Surrogate-model predictions

Formula  Space group  Case  Functional  Remark  Result
α-quartz SiO2  -  Re on Si's site next to S on O's site  ML-predicted HSE06  shallow levels aren't counted  +1/0 level relative to the VBM 4.27 eV
wurtzite AlN  P63mc  Fe interstitial as a nearest neighbour of O on the N sublattice  ML-HSE06  -  association energy for O_N(-1) + Fe_i(0) → O_N–Fe_i(-1) 0.98 eV
sinoite (Si2N2O)  -  W substituting for Si and the Cl_N substitutional defect side by side  ML-HSE06  -  binding energy associated with Cl_N(+2) + W_Si(+1) → Cl_N–W_Si(+3) -0.97 eV
zinc-blende AlAs  F-43m  C on As's site next to Cu on Al's site  surrogate HSE06  -  fixed-charge binding energy (q = -1) -0.19 eV
tetragonal SrTiO3  -  Ga_Ti-Sc_Ti pair  ML-estimated HSE06  -  binding energy of the complex formed via Ga_Ti(+1) + Sc_Ti(-1) → Ga_Ti–Sc_Ti(0) 0.17 eV
anatase TiO2  I41/amd  C_O-Mo_Ti complex  ML-HSE06  shallow levels aren't counted  ε(0/-1) − E_V 3.49 eV
monoclinic HfO2  P21/c  extra, interstitial chromium atom next to an extra, interstitial nitrogen atom  ML-HSE06  shallow levels aren't counted  transition level for +4/+3 relative to the VBM 1.4 eV
4H-SiC  P63mc  interstitial F next to interstitial Na  estimated HSE06  -  binding energy at E_F = the valence band's top 0.13 eV